Approximate values from a learned model for materials that may not exist (not simulated directly)

Formula, Space group, System, Functional, Result
Cs2Th(NO3)6, P21/c, at 300 K, ML-r2SCAN, κ_L (isotopically pure) 0.52 W m⁻¹ K⁻¹
MgAl4P4S, "Imm2, No. 44", temperature: 300, ML-r2SCAN, mean κ_lat at 300 K with no phonon–isotope scattering (r2SCAN phonon BTE) 39 W m⁻¹ K⁻¹